Estimates, from a fitted model

It is known that Fe0.71Cu0.29Cr2O4 has an ML-estimated electronic permittivity of 5.5.
It is known that Cd0.25Zn0.75Ga2S4 has an ML-estimated electronic permittivity of 5.6.